Estimated by a model fitted to DFT

B4 zinc oxide, arsenic-scandium pair (As_{Zn}–Sc_{Zn})
functional: ML-predicted HSE06
Eb (neutral pair from neutral constituents, positive means attraction): -0.3 eV

α-quartz silica (P3221), copper-sodium pair (Cu_{i}–Na_{i})
functional: surrogate HSE06
Eb ((Cu_{i}-Na_{i}) (q = -2) formed from Cu_{i} (q = -1) + Na_{i} (q = -1), positive means attraction): -0.01 eV